Estimates, from a fitted model

For each compound: ML-estimated longitudinal sound speed [m/s]; ML-estimated room-temperature thermal conductivity [W/(m K)]; ML-estimated bulk modulus [GPa]
Y₆CoP₂ | 4983 2.0 72
Li6SiW3O14 | 4991 1.9 74
BaCuSb | 3910 2.6 49.1
YbCu₆Ge₆ | 4575 25 106
Ca2.99Mg0.01Fe1.9Al0.1Si3O12 | 8488 7.2 156
LuNi₀.₉Co₀.₁Sb | 4463 3.0 106
Ge₂CuO | 4379 17 69
HgSb (Pbca) | 2753 1.5 42.5
Fe₂As₂H₂PbS₁₀ | 3547 1.3 29.3
Zn₂Si₀.₄₇₀₄Ge₀.₀₁₉₆Sn₀.₅Bi₀.₀₁ | 4443 13 64
TiP2 | 7935 13 151
CsGaGe₂Te₆ | 2415 0.63 18.1
Ba₃Cr₂(SiO₄)₃ | 6012 2.9 109
Ba₀.₄₂Ni₄Sb₃.₇₉Sn₈.₂₁ | 4130 26 81
Cu₃BiSe₄ | 3548 4.3 61
CuInSO | 4593 2.6 87
Rb₂HgSe₂O | 2573 0.55 21.3
Sr₀.₇₇Ca₀.₂₃O | 6160 5.1 96
Cu2Ga0.09Ge0.91Se3 | 3567 1.6 47.6
Ti₂AlC₀.₃₅N₀.₆₅ | 8779 27 164
YbHO | 4373 3.8 76
PtTiSe₃ | 3192 2.6 42.7
EuCd₂N₂ | 4654 6.6 101
YNi0.99Co0.01Sb | 4933 2.7 97